SrCaSc2Mn (P4/mmm, No. 123) / ML-r2SCAN / B0 31 GPa
Zr2CoIrSb2 (Pm, No. 6) / ML-r2SCAN (remark: without LO-TO splitting) / highest phonon wavenumber at q = 0 (without LO–TO splitting) 236 cm⁻¹